Estimates, from a fitted model

For each compound: ML-estimated atomic volume [Å³]; ML-estimated ΔH_f [eV/atom]
ThV, 23, 0.00
UNi2Cd2, 18.5, -0.15
UPb4Br5, 32, -1.0
Pa2H10SO7N3, 10.4, -1.5
Am3CuLuO7, 13.1, -3.2
CoNp, 16.5, -0.19
FeO11Rb2U3, 15.7, -2.9
PaS2, 22, -1.9
tetragonal UOBr [P4/nmm], 22, -2.8
Eu2H16U3O20, 10.5, -2.0
Cs2ThW3O12, 16.2, -2.6
NpAgH2SO7, 12.3, -1.7
Sr3UAl4Te12, 34, -1.1
NpCP2H2S8, 22, -0.56
RbUAs3O11, 15.8, -2.0
Ac3F2Se2TaO4, 18.4, -3.4
Pu5Cu11Ge8, 16.5, -0.43
Cs5PuBr8O6, 32, -1.7
Pu5Al3Ni3Mo3, 18.5, -0.31
Rb3U4CoO15, 16.2, -2.9